Estimates for ideal, clean interfaces

CoAl(100)/LaYO3(100) | ML-estimated r2SCAN+rVV10 (remark: this method failed a lab check: work of separation) | work of separation (WoS) 2.3 J/m2